Rough figures, taken from calculations and perturbed at random

Formula & Space group & System & Functional & Remark & Result \\
\hline
m-HfO$_2$ & - & Zr–Sc complex (Zr$_\text{Hf}$–Sc$_\text{Hf}$) & approximate HSE06 & - & transition level above valence band (0/-1) 0.18 eV \\
4H-SiC & P6$_3$mc, No. 186 & vacancy–P complex (V$_\text{Si}$–P$_\text{Si}$) & approximate HSE06 & P_Si–v_Si can rearrange into a lower defect; v_Si can rearrange into a lower defect & binding energy (positive if they attract) (P_Si(+1) + v_Si(-2) → P_Si–v_Si(-1)) 0.97 eV \\